Surrogate-model predictions

{"compound": "CuBS2(101) (I-42d) with a Mo3Ga(110) (Pm-3n) overlayer", "method": "estimated r2SCAN+rVV10", "remark": "this method failed a lab check: work of separation", "separation work [J m⁻²]": 3.1}
{"compound": "SrTiO3(100) (Pm-3m) with a ThP(100) (Fm-3m) overlayer", "method": "estimated r2SCAN+rVV10", "remark": "this method failed a lab check: work of separation", "separation work [J m⁻²]": 1.3}
{"compound": "Cu3Al(100) (Pmmn) with a LuRh2(111) (Fd-3m) overlayer", "method": "estimated r2SCAN+rVV10", "separation work [J m⁻²]": 3.9}
{"compound": "InTe(110) (Fm-3m) with a ZrN(100) (Fm-3m) overlayer", "method": "estimated r2SCAN+rVV10", "separation work [J m⁻²]": 1.3}